Machine-learning estimates, not calculations

{"formula": "silicon", "case": "C_Si-Sc_Si pair", "xc": "estimated HSE06", "remark": "shallow levels aren't counted", "0/-1 ionization level above the VBM [eV]": 0.28}